Estimated by a model fitted to DFT

We ran ML-HSE06 on Ag on Si's site next to Ag on Si's site in Si-I (remark: shallow levels aren't counted) and found that its 0/-1 ionization level above the VBM is 0.68 eV.

When the +1 state of the interstitial Fe atom in WSe2 (P63/mmc) (bulk 2H) is calculated with surrogate r2SCAN, the long-range migration barrier is 0.86 eV.

We ran ML-estimated HSE06 on an extra K atom between lattice sites and substitutional W on the Ga site side by side in beta-Ga2O3 (C2/m) (remark: shallow levels aren't counted) and found that its transition level for +2/+1 relative to the VBM is 3.11 eV.

We ran ML-HSE06 on Te occupying one N site with interstitial Ga as its nearest neighbour in wurtzite GaN and found that its binding energy evaluated at the conduction band's bottom is 0.09 eV.

We ran estimated HSE06 on a complex of a C_Mg substitution and an extra, interstitial hydrogen atom in rock-salt MgO and found that its binding energy (positive if they attract) (C_Mg(-1) + H_i(-1) → C_Mg–H_i(-2)) is 3.67 eV.

We ran ML-predicted HSE06 on one B atom in place of a host Si atom adjacent to Ti on the Si sublattice in orthorhombic Si2N2O (remark: shallow levels aren't counted) and found that its energy of the -1/-2 transition above the valence band top is 5.12 eV.

We ran surrogate HSE06 on a complex of the Fe_Al substitutional defect and Zr substituting for Al at nearest-neighbour separation in sapphire (Al2O3) (remark: shallow levels aren't counted) and found that its +1/0 level relative to the VBM is 3.43 eV.

We ran ML-HSE06 on W migration by the interstitial mechanism in InGaAs2 (P-4m2) (ordered zinc-blende, charge +2) and found that its migration barrier is 1.03 eV.

When the -4 state of Ca on B moving with a neighbouring V_B in cubic BN is calculated with ML-predicted HSE06, the diffusion barrier is 3.53 eV.

We ran ML-estimated HSE06 on one Pt atom in place of a host Si atom and Ba occupying one C site side by side in 4H-SiC (P63mc) (remark: shallow levels aren't counted) and found that its E(0/-1) − E_VBM is 1.68 eV.

When Te at a site normally held by Ge next to the P_Ge substitutional defect in diamond-cubic Ge (Fd-3m) is calculated with ML-HSE06, the reaction energy gain for P_Ge(+1) + Te_Ge(+2) + 2 e⁻ → P_Ge–Te_Ge(+1) is 0.33 eV.

When the Se_O-Zn_Si pair in alpha-quartz SiO2 is calculated with estimated HSE06, the binding energy (attraction positive) for Se_O(0) + Zn_Si(-2) → Se_O–Zn_Si(-2) is 0.7 eV.